According to ML-HSE06 hybrid DFT, B on Bi's site in Bi12Sc11AlO48 (space group C2) (remark: further charges may be stable) has an ε(0/-) − Ev of 1.44 eV.

At the ML-r2SCAN meta-GGA level, amorphous Ga0.8Al0.13Y0.07OxNy (N/(N+O) = 0.12) (remark: a learned potential made the glass) shows a formation energy E_f of -2.25 eV per atom.